Estimates for ideal, clean interfaces

crystal; method; remark; separation work [J/m2]
P6/mmm LaCu2(10-11) on P63/mmc MoTe2(0001); ML-estimated r²SCAN+rVV10; this method failed a lab check: work of separation; 0.95
LaTaO4(001) (P2_1/c) with a MgPd(110) (Pm-3m) overlayer; ML-estimated r²SCAN+rVV10; this method failed a lab check: work of separation; 1.15